Machine-learning estimates, not calculations

* P63/mmc Mg(10-10) on R-3m Ti8C5(0001): ML-estimated r2SCAN+rVV10 ideal work of separation 3.02 J/m²
* Sr3Ti2O7 (001) (I4/mmm) on sodium sulfide (110) (Fm-3m): ML-estimated r2SCAN+rVV10 ideal work of separation 0.46 J/m²
* YbHg (100) (Pm-3m) on niobium phosphide (103) (I4_1md): ML-estimated r2SCAN+rVV10 ideal work of separation 2.59 J/m²
* tungsten (111) (Im-3m) on LaCu2 (0001) (P6/mmm): ML-estimated r2SCAN+rVV10 ideal work of separation 4.76 J/m²
* sodium (110)–anti-rutile-structured dititanium nitride (111) interface: ML-estimated r2SCAN+rVV10 (remark: this method has passed no lab check, and failed one on pairs that react) ideal work of separation 0.98 J/m²
* P4/mbm YB4(001) on Im-3m Li(110): ML-estimated r2SCAN+rVV10 ideal work of separation 3.14 J/m²
* InGaO3 (11-20) (P6_3/mmc) on niobium iron antimonide (100) (F-43m): ML-estimated r2SCAN+rVV10 ideal work of separation 2.39 J/m²
* CZTSe (100) (I-4) on AgLaOS (001) (P4/nmm): ML-estimated r2SCAN+rVV10 ideal work of separation 0.98 J/m²
* P63/mmc Ti3SiC2(10-12) on Pm-3m TiRe(100): ML-estimated r2SCAN+rVV10 ideal work of separation 5.39 J/m²
* antimony (0001) (R-3m) on CsS (101) (Immm): ML-estimated r2SCAN+rVV10 (remark: this method failed a lab check: work of separation) ideal work of separation 0.21 J/m²
* holmium (0001) (P6_3/mmc) on ZrW2 (110) (Fd-3m): ML-estimated r2SCAN+rVV10 ideal work of separation 3.84 J/m²
* copper(I) chloride (110) (F-43m) on dicesium trisulfide (010) (Cmc2_1): ML-estimated r2SCAN+rVV10 ideal work of separation 0.28 J/m²
* osmium (0001)–orthorhombic perovskite-structured lanthanum gallate (120) interface: ML-estimated r2SCAN+rVV10 (remark: this method failed a lab check: a work of adhesion's change between two substrates) ideal work of separation 1.46 J/m²
* scandium antimonide (100) (Fm-3m) on B13C2 (01-15) (R-3m): ML-estimated r2SCAN+rVV10 ideal work of separation 1.97 J/m²
* ZrIr3 (111) (Pm-3m) on aluminum (100) (Fm-3m): ML-estimated r2SCAN+rVV10 ideal work of separation 4.53 J/m²
* Cu3Au (111)–B-terminated CuAl2-structured dimolybdenum boride (001) interface: ML-estimated r2SCAN+rVV10 (remark: this method has passed no lab check, and failed one on pairs that react) ideal work of separation 3.23 J/m²
* ScPt (110) (Pm-3m) on Cu2ZnSiTe4 (110) (I-42m): ML-estimated r2SCAN+rVV10 (remark: this method failed a lab check: work of separation) ideal work of separation 1.25 J/m²
* P4/mmm FeNi(001) on P63/mcm Sc5Si3(0001): ML-estimated r2SCAN+rVV10 ideal work of separation 3.48 J/m²
* yttrium disilicide (001) (I4_1/amd) on iridium oxide (101) (P4_2/mnm): ML-estimated r2SCAN+rVV10 ideal work of separation 3.93 J/m²
* bismuth (0001) (R-3m) on barium zincate (10-10) (P3_121): ML-estimated r2SCAN+rVV10 (remark: this method failed a lab check: work of separation) ideal work of separation 0.47 J/m²
* Pt(111) on W2C(101) (ζ-Fe2N structure): ML-estimated r2SCAN+rVV10 (remark: this method has passed no lab check, and failed one on pairs that react) ideal work of separation 4.49 J/m²
* strontium titanate (110) (Pm-3m) on lithium peroxide (11-20) (P6_3/mmc): ML-estimated r2SCAN+rVV10 ideal work of separation 1.85 J/m²
* yttrium phosphide (100) (Fm-3m) on Nb4O5 (101) (P4_2/nmc): ML-estimated r2SCAN+rVV10 ideal work of separation 1.97 J/m²
* Fd-3m YRh2(111) on C2/m MnPS3(001): ML-estimated r2SCAN+rVV10 (remark: this method failed a lab check: work of separation) ideal work of separation 1.93 J/m²